These calculated values have been blurred a little, so none is exact

formula & symmetry & case & functional & remark & result \\
\hline
HfZrO4 & Pc & C on O's site next to F on O's site, an ordered alloy & approximate HSE06 & - & location of ε(-2/-3) above the valence band edge 5.5 eV \\
sphalerite ZnSe & - & V_Zn defect in the first coordination shell of a vacancy on the Se sublattice & approximate HSE06 & the host may rearrange around v_Se–v_Zn(+2) & +2/+1 level relative to the VBM 0.06 eV \\
bulk hexagonal BN & - & Si on B's site & approximate HSE06 & - & +1/0 ionization level above the VBM 3.74 eV \\
baddeleyite (ZrO2) & - & Mg_Zr substitution beside Cl in place of one O atom & approximate HSE06 & the host may rearrange around Cl_O–Mg_Zr(+1) & energy of the +3/+1 transition above the valence band top 0.25 eV \\
wurtzite GaN & - & Cd on Ga's site next to a vacancy of Ga & approximate HSE06 & Cd_Ga–v_Ga(0) can rearrange into a lower defect; the host may rearrange around Cd_Ga–v_Ga(0); Cd_Ga–v_Ga can rearrange into a lower defect & transition level above valence band (0/-2) 2.09 eV \\
diamond (C) & - & carbon vacancy beside boron on the carbon site & approximate HSE06 & - & 0/-1 level relative to the VBM 1.97 eV \\
germanium & - & H_i defect directly beside N on the Ge sublattice & approximate HSE06 & at or just beyond a band edge in HSE06 & transition level above valence band (+1/0) -0.11 eV \\
anatase TiO2 & - & one Y atom in place of a host Ti atom directly beside substitutional Mg on the Ti site & approximate HSE06 & - & location of ε(-1/-3) above the valence band edge 1.68 eV \\
α-quartz SiO2 & - & S on the O site paired with substitutional Zr on the Si sublattice & approximate HSE06 & - & 0/-1 level relative to the VBM 7.02 eV \\
zircon, ZrSiO4 & - & N_O substitution paired with Y at a Zr site & approximate HSE06 & N_O–Y_Zr(+4) may not be converged; the host may rearrange around N_O–Y_Zr(+1); the host may rearrange around N_O–Y_Zr(+4) & energy of the +4/+1 transition above the valence band top 1 eV \\
C-type Sc2O3 & - & nearest-neighbor pair of a Sc vacancy and Si replacing a Sc atom & approximate HSE06 & the host may rearrange around Si_Sc–v_Sc(+3); the host may rearrange around Si_Sc–v_Sc(+2) & ε(+3/+2) above the valence band maximum 1.26 eV \\
α-Al2O3 & - & 1NN complex of a single Ca atom replacing Al with a single Al vacancy & approximate HSE06 & Ca_Al–v_Al(0) can rearrange into a lower defect; Ca_Al–v_Al(-1) can rearrange into a lower defect; Ca_Al–v_Al can rearrange into a lower defect & 0/-1 thermodynamic level (from VBM) 1.1 eV \\
4H-SiC & - & nearest-neighbour configuration of one C atom in an interstitial position and a single S atom replacing C & approximate HSE06 & S_C–C_i(0) has rearranged away from the named sites; S_C–C_i(-1) has rearranged away from the named sites & transition level above valence band (0/-1) 3.13 eV \\
o-HfO2 & Pca21 & Ti in place of one Hf atom next to Y on the Hf site & approximate HSE06 & - & E(-2/-3) − E_VBM 5.4 eV \\
litharge-type SnO & - & nearest-neighbour pair of Y on the Sn sublattice and the O monovacancy & approximate HSE06 & Y_Sn–v_O(+1) has rearranged away from the named sites; Y_Sn–v_O(-1) has rearranged away from the named sites; at or just beyond a band edge in HSE06 & ε(+1/-1) above the valence band maximum 0.46 eV \\
β-Ga2O3 & - & Zr on the Ga site paired with a missing O atom & approximate HSE06 & at or just beyond a band edge in HSE06 & energy of the 0/-1 transition above the valence band top 4.63 eV \\